| formula | symmetry | case | method | E_m [eV] |
|---|---|---|---|---|
| ordered Hf0.5Ti0.5O2 | P-4m2 | O vacancy migration, ion charge: -2, path: the easiest | ML-HSE06 on a learned potential's paths | 0.5 |
| AuHf7 | Fm-3m | Hf diffusing interstitially, path: the easiest | ML-r²SCAN on a learned potential's paths | 0.4 |
| Ta14Nb42BW9 | Immm | Ta diffusing interstitially, path: the easiest | ML-r²SCAN on a learned potential's paths | 0.5 |
| PdZn3 | Pmmn | Pd vacancy migration, path: the easiest | ML-r²SCAN on a learned potential's paths | 1.4 |
| MnFe6Pd | I4/mmm | Fe vacancy migration, path: the easiest | ML-r²SCAN on a learned potential's paths | 0.7 |
| CaPdGa3 | Cmcm | Ga migration by the vacancy mechanism, path: the easiest | ML-r²SCAN on a learned potential's paths | 0.6 |
| NbOP | P2_1/c | O vacancy migration, ion charge: -2, path: the easiest | ML-HSE06 on a learned potential's paths | 1.3 |
| Sr2Ba2Pd15 | R-3m | Pd vacancy migration, path: the easiest | ML-r²SCAN on a learned potential's paths | 1.3 |
| ZrAl12 | R-3 | Al vacancy migration, path: the easiest | ML-r²SCAN on a learned potential's paths | 0.5 |
| Pd2P2O7 | C2/m | Pd migration by the vacancy mechanism, charge: 2, path: the easiest | ML-r²SCAN on a learned potential's paths | 1.4 |
| PaB | Cmcm | B diffusing interstitially, path: the easiest | ML-r²SCAN on a learned potential's paths | 0.7 |
| Mg3MoN4 | Pmn2_1 | Mg diffusing interstitially, ion charge: 2, path: the easiest | ML-r²SCAN on a learned potential's paths | 0.6 |